* Cr2SrLi2Se5(10-11) slab in No. 143: ML-DFT-r2SCAN ionization energy 4.64 eV
* BiO(AsO4) in P-1, (001) surface: ML-DFT-r2SCAN ionization energy 8.22 eV
* BiLaB2O6(110) slab in No. 36: ML-DFT-r2SCAN ionization energy 6.05 eV
* Mn2LaNaAs2O(001) slab in No. 129: ML-DFT-r2SCAN ionization energy 2.54 eV
* Sb4HfTe8(210) slab in No. 216: ML-r2SCAN+rVV10 ionization energy 4.98 eV
* LaYGa2O6 in I41, (130) surface: ML-DFT-r2SCAN ionization energy 5.98 eV
* SiOSe(211) slab in No. 46: ML-r2SCAN+rVV10 ionization energy 6.02 eV
* ZnSe(100) slab in No. 205: ML-r2SCAN+rVV10 ionization energy 5.74 eV